Machine-learning estimates, not calculations

{"formula": "HfZrO4", "sg": "Pc", "case": "Li replacing a Zr atom paired with an extra, interstitial Co atom, an ordered alloy", "xc": "ML-predicted HSE06", "binding energy (positive if they attract) (between neutral defects) [eV]": 6.83}
{"formula": "3C-SiC", "case": "Mn_Si with a neighbouring V_Si, q = +2", "xc": "ML-predicted r2SCAN", "long-range migration barrier [eV]": 5.55}
{"formula": "wurtzite ZnO", "sg": "P63mc", "case": "complex of the Sn_Zn substitutional defect and substitutional S on the O site at nearest-neighbour separation", "xc": "estimated HSE06", "binding energy of the +1 complex [eV]": -0.08}
{"formula": "In0.5Ga0.5As, with In and Ga in alternate (001) planes (the real alloy is mostly random)", "case": "zirconium substituting for gallium paired with a carbon atom at an interstitial site", "xc": "surrogate HSE06", "binding energy (positive if they attract) (between neutral defects) [eV]": 0.42}